At the ML-RPBE level, the (011) Cs2VSbSe2S3 surface (space group P2_1/m) shows a RPBE adsorption energy of H of 0.07 eV.
According to an ML model of the study of adsorption in HSE06 (starting from r2SCAN's structures), the (110) Ca2NiAg surface (space group P4/mmm) has a DFT-HSE06 adsorption energy of atomic oxygen of -1.53 eV.
According to ML-r²SCAN, the (0001) GaTi3C2 MAX phase surface has a H adsorption energy (r2SCAN) of -1.49 eV.
At the ML model of the study of adsorption in HSE06 (starting from r2SCAN's structures) level, the (110) Mg2MnPd3 surface (space group C2/m) shows a ΔE_ads(OH) at the HSE06 level of -1.00 eV.
At the ML-RPBE level, the (112) SrGeAl6 surface (space group P4/mmm) shows a *CH3 adsorption energy ΔE from RPBE of 0.45 eV.
At the ML-r²SCAN level, the (11-20) surface of Sc4Ir3Zn (space group R-3m) shows a H adsorption energy (r2SCAN) of -1.03 eV.
According to ML-RPBE, the (100) TaNbPd surface (space group P4/nmm) has a RPBE adsorption energy of H of -0.73 eV.
At the ML-RPBE level, the (010) CaMg3Al2 surface (space group C2/m) shows a *OH adsorption energy ΔE from RPBE of -1.72 eV.
At the ML-r²SCAN level, the (010) Lu5Mg5Rh8Si20 surface (space group Amm2) shows a H adsorption energy (r2SCAN) of -0.56 eV.
According to ML-RPBE, the (114) HfNb2 surface (space group I4/mmm) has a RPBE adsorption energy of H of -0.85 eV.
According to ML-RPBE, the (001) GdIrSc surface (space group Imma) has a *CO adsorption energy ΔE from RPBE of -2.31 eV.
At the ML model of the study of adsorption in HSE06 (starting from r2SCAN+rVV10's structures) level, the (11-20) ordered Bi2Se1.5S1.5 surface (space group R3m) shows a DFT-HSE06 adsorption energy of atomic sulfur of 0.16 eV.
According to ML-RPBE, the (10-11) La6ScGe2S14 surface (space group P3) has a RPBE adsorption energy of H of -0.25 eV.
At the ML-RPBE level, the (111) Mn2IrAl surface (space group F-43m) shows a RPBE adsorption energy of O of -0.87 eV.
According to ML-r²SCAN, the (101) surface of FeNiSi4 (space group P4/mmm) has a S adsorption energy (r2SCAN) of -0.83 eV.
According to an ML model of the study of adsorption in HSE06+D4 (starting from r2SCAN's structures), the (100) In6TeAs surface (space group Pm-3) has an adsorption energy ΔE_O calculated with HSE06+D4 of 0.65 eV.